Neural-network predictions for possibly hypothetical materials (not calculations).

Ag₃TlSe₂ (space group No. 12) | ML-r2SCAN shifted to the HSE06 gap | onset of direct absorption at 1 per μm 0.97 eV
PtAcSiC (space group No. 129) | ML-r2SCAN | states at Fermi level with spin-orbit coupling 0.329 per eV per atom